Surrogate-model predictions

ZnSe (space group F-43m), hafnium migration by the interstitial mechanism, zinc-blende, charge 0 by ML-r2SCAN => diffusion barrier 1.32 eV
orthorhombic Si2N2O, F_N-Cr_i complex by ML-predicted HSE06 (remark: shallow levels aren't counted) => location of ε(+1/0) above the valence band edge 3.3 eV
Si-I, complex of interstitial Cu and an extra, interstitial H atom by estimated HSE06 (remark: shallow levels aren't counted) => +2/0 thermodynamic level (from VBM) 0.04 eV
α-Al2O3 (space group R-3c), Be_i interstitial beside a Li atom occupying an Al site by surrogate HSE06 => binding energy of the -2 complex 0.35 eV
wurtzite BeO, H interstitial in the first coordination shell of the Cl_i defect by surrogate HSE06 (remark: shallow levels aren't counted) => transition level above valence band (-2/-4) 9.46 eV
bulk 2H-MoS2, O atom occupying a S site paired with a F_i interstitial by ML-estimated HSE06 => binding energy for E_F pinned at the valence band's top 0.34 eV
InP (space group F-43m), S atom at an interstitial site [+1], zinc-blende by estimated HSE06 => activation energy for migration 1.23 eV
diamond, lithium atom at an interstitial site beside oxygen in place of one carbon atom by estimated HSE06 => binding energy of the complex formed via O_C(-1) + Li_i(0) → O_C–Li_i(-1) 5.31 eV
cubic BN, Cu_int carrying total charge +2 by surrogate r2SCAN => diffusion barrier 1.05 eV
4H-SiC, In at a site normally held by C paired with B substituting for C at nearest-neighbour distance by ML-estimated HSE06 (remark: shallow levels aren't counted) => +2/+1 thermodynamic level (from VBM) 0.32 eV
alpha-GaN, Ga_i interstitial paired with a N atom at an interstitial site by estimated HSE06 (remark: shallow levels aren't counted) => transition level above valence band (+2/0) 2.44 eV
HfSiO4, interstitial Cd atom in charge state 0, zircon-type by ML-estimated r2SCAN => migration barrier 0.27 eV
argutite (GeO2), complex of B replacing Ge and a vanadium interstitial by ML-predicted DFT-HSE06 => Eb (Fermi level in the middle of the gap, positive = bound) 2.72 eV
anatase TiO2, Sb on the Ti site beside C on the O site by ML-predicted HSE06 => neutral binding energy 1.02 eV
monoclinic ZrO2, Mn interstitial directly beside one N atom in place of a host O atom by ML-predicted HSE06 (remark: shallow levels aren't counted) => CBM-referenced depth of ε(+7/+6) 4.42 eV
tetragonal SrTiO3, Fe occupying one Ti site adjacent to a single Mo atom replacing Sr by ML-predicted HSE06 (remark: shallow levels aren't counted) => -1/-2 level, VBM-referenced 3.27 eV
low quartz (SiO2), one Ba atom in place of a host Si atom immediately neighbouring Se substituting for O by ML-estimated HSE06 (remark: shallow levels aren't counted) => thermodynamic 0/-1 level above the valence band 3.61 eV
ZnS, interstitially diffusing Al, q = -1, zinc-blende by ML-predicted HSE06 => migration enthalpy 1.02 eV
bulk 2H-WSe2, Ta interstitial in the +2 charge state by ML-estimated HSE06 => migration barrier 1.8 eV
beta-Ga2O3 (space group C2/m), complex of titanium substituting for gallium and interstitial copper by surrogate HSE06 (remark: shallow levels aren't counted) => energy of the +3/+2 transition above the valence band top 1.43 eV
La2O3, Cu atom at an interstitial site with charge 0, hexagonal by ML-HSE06 => rate-limiting migration barrier 0.47 eV
HfO2 (space group Pca21), first-neighbour pair formed by a vacant Hf site and Lu on the Hf sublattice by surrogate HSE06 (remark: shallow levels aren't counted) => energy of the -3/-5 transition below the conduction band bottom 3.9 eV
Ge, diffusing Mn interstitials with charge +1, diamond-cubic by estimated HSE06 => migration enthalpy 0.37 eV
rhombohedral LaAlO3, Hf on Al's site next to Zr on Al's site by ML-predicted HSE06 => binding energy (attraction positive) for Hf_Al(+1) + Zr_Al(+1) → Hf_Al–Zr_Al(+2) -0.04 eV
zinc-blende GaSb (space group F-43m), Li on Ga's site next to interstitial vanadium (V, which isn't a vacancy) by ML-HSE06 => binding energy (> 0 is attractive) for (Li_{Ga}–vanadiumᵢ)⁻¹ from Li_{Ga}⁻² + vanadiumᵢ⁺¹ 0.76 eV
bixbyite In2O3 (space group Ia-3), Ca in place of one In atom next to Ti substituting for In by ML-HSE06 => binding energy (positive if they attract) (Ca_In(+1) + Ti_In(+1) → Ca_In–Ti_In(+2)) 0.08 eV
zircon-type ZrSiO4, Ag on Si's site next to interstitial F by ML-HSE06 (remark: shallow levels aren't counted) => transition level above valence band (0/-1) 1.55 eV
ZnTe, Fe(i) in the +1 charge state, zinc-blende by ML-estimated HSE06 => diffusion barrier 0.41 eV
wurtzite AlN, P_N substitution next to zinc substituting for aluminum by ML-predicted HSE06 (remark: shallow levels aren't counted) => E(0/-1) − E_VBM 1.91 eV
rock-salt MgO, Ge on the Mg sublattice and the F interstitial on neighbouring sites by ML-estimated HSE06 => neutral-state association energy 3.68 eV
zinc-blende GaAs (space group F-43m), 1NN complex of Re at a site normally held by Ga with substitutional As on the Ga site by ML-HSE06 => binding energy for As_Ga(0) + Re_Ga(-1) → As_Ga–Re_Ga(-1) 0.29 eV
cubic Y2O3 (space group Ia-3), complex of one B atom in place of a host Y atom and Zr substituting for Y at nearest-neighbour separation by ML-predicted HSE06 (remark: shallow levels aren't counted) => ε(+1/-1) − E_V 4.88 eV